ML-r2SCAN+rVV10 predicts that amorphous C94Ca6 at 2.781 g/cm³ (remark: a learned potential made the glass) has a Young's modulus of 435 GPa.
ML-r2SCAN+rVV10 gives monoclinic AgBiSnSe₃ (silver bismuth tin selenide) [P2₁/m] a predicted band gap of 0.84 eV.
ML-r2SCAN gives rhombohedral CGaHf₂IrNb₂S [R-3m] a bulk modulus of 181 GPa.
ML-HSE06 with spin–orbit coupling gives Al₀.₉₃₇₅Ga₀.₀₆₂₅As₀.₆₂₅P₀.₃₇₅/GaAs₁₋ₓPₓ (x = 0.8125), coherently strained to (110)-oriented GaAs₀.₈₇₅P₀.₁₂₅ (remark: this method failed a lab check) a hole barrier from the first layer into the second of -0.40 eV.
ML-r2SCAN predicts that neutral V_Zn in rhombohedral Mg-Au-Zn-Al compound MgAu₄Zn₂Al [R-3m] (Zn-rich growth conditions) has a defect formation energy of 0.33 eV.
ML-r2SCAN+rVV10 gives a film of cubic GaAs (111)B on zinc-blende AlSb (110) (remark: this method failed a lab check) a work of separation of 1.07 J/m².
ML-r2SCAN gives rhombohedral Bi₄S₄SrTe₃ [R3] (temperature: 300) a mean lattice thermal conductivity with one isotope of each element at 300 K by the Boltzmann equation in r2SCAN of 0.99 W/(m K).
ML-r2SCAN gives the (211) facet of tetragonal Sn₂Ge₅ (tin germanide) [I4/mmm] a surface energy of 0.64 J/m².
ML-HSE06 with spin–orbit coupling gives MgS/AlAs₁₋ₓPₓ (x = 0.3125), coherently strained to (001)-oriented GaP (remark: this method failed a lab check) an electron barrier from the first layer into the second of -0.40 eV.
ML-r2SCAN gives an amorphous SiO₂/HfO₂ stack with an oxide layer whose cations are 75% copper and 25% lutetium (remark: a learned potential made the glass; this method failed a lab check; the HfO2 is largely crystalline) a threshold shift of -0.481 V.
ML-r2SCAN with HSE06 band edges gives Ca_Ag in rhombohedral silver(I) orthoborate [R-3c] (remark: further charges may be stable) a transition level above valence band (+1/0) of 2.06 eV.
ML-r2SCAN with HSE06 band edges predicts that Er_Zn in tetragonal AsLaOZn [P4/nmm] (defect formation energy minimized over growth conditions) (remark: further charges may be stable) has a formation energy with Fermi level in mid gap of 2.00 eV.